{"formula": "BaZrO3/KTaxNb1−xO3 (x = 0.5), (001) orientation, at the in-plane lattice constant of LaSc0.25In0.75O3", "xc": "an ML model of a dielectric-dependent hybrid + SOC", "remark": "this method failed a lab check", "band offset CBM(second layer) − CBM(first layer) [eV]": -1.81}
{"formula": "Fe5Ni7(113)", "sg": "P4/mmm, no. 123", "xc": "ML-r2SCAN", "electron work function [eV]": 4.91}
{"formula": "MnSe2I2 homobilayer", "xc": "ML-r2SCAN+rVV10", "remark": "this method failed a lab check", "energy per unit area required to separate the layers [J m-2]": 0.234}
{"formula": "ThO2(111)/Cu(111) interface", "xc": "ML-r2SCAN+rVV10 with HSE06 band edges", "ΦBn [eV]": 2.56}
{"formula": "Cs2Li2Cu2TaVS8", "sg": "P21", "case": "temperature: 300", "xc": "ML-r2SCAN+rVV10", "isotopically pure average lattice thermal conductivity at 300 K (r2SCAN, BTE) [W m-1 K-1]": 0.68}
{"formula": "BaxSr1−xHfO3 (x = 0.5)/BaTiO3, (001) orientation, at the in-plane lattice constant of CaZrO3", "xc": "an ML model of a dielectric-dependent hybrid + SOC", "remark": "this method failed a lab check", "band offset CBM(second layer) − CBM(first layer) [eV]": -2.00}
{"formula": "Hf6Mo5Mn(001)", "sg": "Immm, no. 71", "xc": "ML-r2SCAN", "E_surf [J m-2]": 2.18}
{"formula": "Zr3Cu4Si2–β-Ga2O3(010) interface", "xc": "ML-r2SCAN with HSE06 band edges", "remark": "this method failed a lab check", "ΦBn [eV]": 0.18}